Estimates, from a fitted model

ML-estimated characteristic Debye temperature [K]
CeMo2C2 | 386
LaRuAsS | 314
IrAs | 290
DyCr4Ga | 381
Pd5Br4 (Pbcn) | 178
Sm2Ru2S7 | 343
RbAs2 | 159
In7PAu2 | 161
Fe3Bi2 | 209
Ta2AlGe (P6_3/mmc) | 319
BaInPt | 177
Ti0.58Zr0.42 | 308
DyOs2In2 | 231
Sr0.799Ca0.141Fe4Sb12.08 | 289
LiSr2GaGe2 (Pnma) | 296
LiNi2P | 399
La1.26Ba0.74NiO4 | 351
As6RuBi2 | 244
YAgFe4 | 330
NaIr2P2 | 245
ZnP | 380
Mn3NC (Pm-3m) | 548
La6MgSb15 | 215
EuSn (Pm-3m) | 191